Surrogate-model predictions

- 4H-silicon carbide, B_{Si}-F_{Si} complex: ML-DFT-HSE06 pair binding energy for B_{Si}[-] + F_{Si}[-] -> (B_{Si}–F_{Si})[2-] (energy released on pairing) 0.21 eV
- sapphire (alumina), Fe_{Al}-Si_{Al} complex: ML-predicted DFT-HSE06 pair binding energy for Fe_{Al}[-] + Si_{Al}[+] -> (Fe_{Al}–Si_{Al})[0] (energy released on pairing) 0.63 eV
- zinc-blende Si0.5Ge0.5, Mg_{Si}-H_{i} complex, ordered mixed crystal: ML-estimated DFT-HSE06 pair binding energy for Mg_{Si}[-] + H_{i}[+] -> (Mg_{Si}–H_{i})[0] (energy released on pairing) 1.03 eV
- diamond cubic silicon, vanadium at a substitutional site complexed with interstitial potassium: ML-predicted DFT-HSE06 pair binding energy for neutral defects (energy released on pairing) 0.86 eV